Surrogate-model predictions

We ran ML-predicted r²SCAN+rVV10 on the C2/m Sr2Ru3O10 (100)/P63/mmc niobium gallium carbide (0001) interface and found that its work of separation is 5.16 J/m².
When Pm-3m HoRh(110) on P42/mnm RuO2(110) is calculated with ML-predicted r²SCAN+rVV10, the work of separation is 3.89 J/m².
We ran ML-predicted r²SCAN+rVV10 on the P21/c barium orthotitanate (10-1)/F-43m TaRuSb (110) interface and found that its work of separation is 1.72 J/m².
We ran ML-predicted r²SCAN+rVV10 on the Pm-3m CoGa (111)/P-3m1 lanthanum oxide (0001) interface (remark: this method failed a lab check: work of separation) and found that its work of separation is 2.09 J/m².